Values estimated by a neural network for real and hypothetical materials (not simulated directly).

Task: estimate the ML-r2SCAN result for TiV₆Ag₄Pd (C2/m).
Answer: magnitude of the spin polarisation P at the Fermi energy 0 %

Q: What does ML-r2SCAN give for NiRuSi2 (P21)?
A: The magnitude of the spin polarisation P at the Fermi energy is 3 %.